Estimates, from a fitted model

# ML-estimated elastic constant C11 [gigapascals]; ML-estimated volume per atom [Å³]
Nb0.2Mo0.8 is 410 15.94
La2C2.536N0.03 is 130 18.61
K6NiBr8 (Fm-3m) is 30 33.6
Ba0.15Eu0.85S is 110 27.2
Sr0.28Cd0.72Cl2 is 46 26.1
cubic Fe0.53Ni0.47 (Fm-3m) is 200 11.55
LiNa3Cr2O8 is 72 13.45
Mn2Ge3 is 150 14.84
Co0.4Ni0.6 is 310 10.92
In0.41Ge0.59 is 80 23.3
Sb7S3 is 78 26.8
LuCu is 130 19.45
C0.6B0.4 is 430 8.10
Fe0.4Pd0.6 is 240 13.93
Fe0.8Mn0.2 is 200 12.05
indium monoxide (InO) is 110 17.51
Sr2Ti4Ni3O13 is 280 10.99
CeGa2Ag2 is 120 20.6
SeF6 is 9 14.77
AgS3 is 42 21.6
KBr0.1Cl0.9 is 39 31.7
NaAs(HO2)2 is 60 11.74
Mn2PdSe2Cl6Br4 is 28 28.1
LaHg5Ir is 110 22.7